Formula	Space group	Functional	Electron mass (in the ab plane) [m_e]
rhombohedral ordered TlBr0.2Cl0.8	R-3m, #166	ML-r2SCAN+rVV10	0.4
Fe2MoO6	P42/mnm	ML-r2SCAN+U	1.9